Estimated by a model fitted to DFT

Within ML-r²SCAN+rVV10, tetragonal Nb4N5 (100) deposited on cubic ThRh3 (100) is found to have a separation work of 3.5 J/m^2.

cubic Ir (100) deposited on tetragonal AlInP2 (112) [zincblende (110)] was studied in ML-r²SCAN+rVV10 (remark: this method failed a lab check: work of separation), where its separation work equals 4.1 J/m^2.

hexagonal CoSn (20-21) deposited on trigonal SrMg2Sb2 (0001) was studied in ML-r²SCAN+rVV10 (remark: this method failed a lab check: work of separation), where its separation work equals 1.1 J/m^2.

orthorhombic NiSi (001) deposited on tetragonal Ta2Si (101) was studied in ML-r²SCAN+rVV10, where its separation work equals 3.7 J/m^2.